Crystal; Method; Remark; Young's modulus (Y) [GPa]
amorphous Si68P24Ca8 oxynitride with 29% N; ML-r2SCAN+rVV10; a learned potential made the glass; 99
amorphous P42Hf28Zr17Si13 oxide; ML-r2SCAN+rVV10; a learned potential made the glass; 75
non-crystalline In2O3-WO3-Ga2O3 (33.3 mol% WO3 and 5.8 mol% Ga2O3, balance In2O3); ML-r2SCAN+rVV10; a learned potential made the glass; 91
non-crystalline Si0.87B0.13O0.76N0.79; ML-r2SCAN+rVV10; a learned potential made the glass; 151
non-crystalline HfO2-Al2O3-MgO (26.6 mol% Al2O3 and 19 mol% MgO, balance HfO2); ML-r2SCAN+rVV10; a learned potential made the glass; 149
non-crystalline As45Se43S12; ML-r2SCAN+rVV10; a learned potential made the glass; 15.4
non-crystalline B2O3-Al2O3 (36 mol% Al2O3, balance B2O3); ML-r2SCAN+rVV10; a learned potential made the glass; 60
non-crystalline S37Se29As28Si6; ML-r2SCAN+rVV10; a learned potential made the glass; 13.3
non-crystalline Si0.82Al0.14Ca0.04O0.5N0.93; ML-r2SCAN+rVV10; a learned potential made the glass; 189
non-crystalline Si68O32 (1.839 g/cm3); ML-r2SCAN+rVV10; a learned potential made the glass; 64
non-crystalline HfO2-Y2O3-ZrO2 (21.2 mol% Y2O3 and 17 mol% ZrO2, balance HfO2); ML-r2SCAN+rVV10; a learned potential made the glass; 135
amorphous Ir oxynitride with 83% N; ML-r2SCAN+rVV10; a learned potential made the glass; 133
non-crystalline Ta2O5-HfO2-TiO2 (28.1 mol% HfO2 and 15.6 mol% TiO2, balance Ta2O5); ML-r2SCAN+rVV10; a learned potential made the glass; 101
non-crystalline PbO-doped SiO2 (23 mol% PbO); ML-r2SCAN+rVV10; a learned potential made the glass; 49.9
amorphous Hf58Ba38Sc4 oxide; ML-r2SCAN+rVV10; a learned potential made the glass; 78
a-Fe77P11Mo7K5; ML-DFT (r2SCAN); "a learned potential made the glass; the modulus is about 15% above a fully relaxed glass's"; 114